Estimates for ideal, clean interfaces

At the surrogate r²SCAN+rVV10 level, the rhombohedral BiI₃ (011̄2)/cubic Cu₃NbS₄ (110) interface shows a work of separation of 0.62 J/m². At the surrogate r²SCAN+rVV10 level, the tetragonal Ta₃B₂ (110)/orthorhombic Ca₂Ge (100) interface (remark: this method failed a lab check: work of separation) shows a work of separation of 2.26 J/m². At the surrogate r²SCAN+rVV10 level, P63mc MoN(10-10) on Pm-3m NbRh3(110) shows a work of separation of 4.42 J/m². At the surrogate r²SCAN+rVV10 level, the orthorhombic Bi₂SiO₅ (100)/hexagonal ZnO (112̄0) interface shows a work of separation of 2.2 J/m². At the surrogate r²SCAN+rVV10 level, the orthorhombic Cu₂SnTe₃ (101)/trigonal CaO₂H₂ (0001) interface (remark: this method failed a lab check: work of separation) shows a work of separation of 0.24 J/m². According to surrogate r²SCAN+rVV10, the cubic BaMoO₃ (111)/hexagonal BaAg₅ (0001) interface has a work of separation of 1.93 J/m². According to surrogate r²SCAN+rVV10, Pnma BiCuS2(001) on P63mc GaN(10-10) has a work of separation of 0.81 J/m². At the surrogate r²SCAN+rVV10 level, the hexagonal Pt₂Si₃ (101̄0)/cubic HfW₂ (100) interface shows a work of separation of 4.59 J/m². At the surrogate r²SCAN+rVV10 level, the hexagonal Ti₃Al (101̄0)/cubic CaS (100) interface (remark: this method failed a lab check: work of separation) shows a work of separation of 1.21 J/m². At the surrogate r²SCAN+rVV10 level, the orthorhombic Ca₂SnO₄ (010)/trigonal MgBr₂ (0001) interface shows a work of separation of 0.32 J/m². At the surrogate r²SCAN+rVV10 level, the trigonal Ti₃O (101̄0)/hexagonal NiSb (101̄0) interface shows a work of separation of 2.8 J/m². According to surrogate r²SCAN+rVV10, the TaN (101̄1) (P6̄m2)/hexagonal SrP (101̄0) interface (remark: this method failed a lab check: work of separation) has a work of separation of 2.52 J/m². According to surrogate r²SCAN+rVV10, the cubic Ni₃Ge (100)/orthorhombic TiSi (210) interface has a work of separation of 4.92 J/m². At the surrogate r²SCAN+rVV10 level, Ta(110) on NiGe(210) (MnP structure) (remark: this method has passed no lab check, and failed one on pairs that react) shows a work of separation of 3.56 J/m². According to surrogate r²SCAN+rVV10, the cubic Ag (100)/rhombohedral Sr₂NBr (101̄4) interface (remark: this method failed a lab check: work of separation) has a work of separation of 0.85 J/m². According to surrogate r²SCAN+rVV10, the rhombohedral Pd₂₀Te₇ (011̄2)/cubic Co₂FeAl (100) interface has a work of separation of 3.16 J/m². According to surrogate r²SCAN+rVV10, the cubic V (110)/tetragonal NbP (101) interface has a work of separation of 4.97 J/m². At the surrogate r²SCAN+rVV10 level, Pm-3m RuAl(100) on R-3m NaHF2(11-20) (remark: this method failed a lab check: work of separation) shows a work of separation of 0.9 J/m². According to surrogate r²SCAN+rVV10, Pnma ZrPtGe(001) on P-4m2 AlGaAs2(100) [zincblende (110)] (remark: this method failed a lab check: work of separation) has a work of separation of 1.83 J/m². According to surrogate r²SCAN+rVV10, the cubic Fe (100)/orthorhombic PtF₄ (100) interface (remark: this method failed a lab check: work of separation) has a work of separation of 2.44 J/m². According to surrogate r²SCAN+rVV10, P63/mmc PdTe(0001) on P63/mmc Cr2AlC(10-10) has a work of separation of 1.75 J/m². At the surrogate r²SCAN+rVV10 level, the orthorhombic PtSi (101)/orthorhombic Cs₂Se₃ (110) interface (remark: this method failed a lab check: work of separation) shows a work of separation of 0.92 J/m². According to surrogate r²SCAN+rVV10, the cubic HfRu (110)/cubic CaF₂ (110) interface (remark: this method failed a lab check: work of separation) has a work of separation of 0.92 J/m². At the surrogate r²SCAN+rVV10 level, the tetragonal W₅Si₃ (100)/tetragonal HfH₂ (112) interface shows a work of separation of 2.43 J/m².